A fitted model's guesses for possibly hypothetical materials.

[ML-DFT (r2SCAN)] Au2In3Sr (#191): width of the hyperbolic frequency range = 0.000 eV